These calculated values have been blurred a little, so none is exact

With approximate hybrid DFT (HSE06), we obtain for a substitutional B impurity at the C site paired with a native C interstitial in 4H-silicon carbide (remark: B_C–C_i(+1) has rearranged away from the named sites) a binding energy for Fermi level in the middle of the gap (positive means attraction) of 3.1 eV.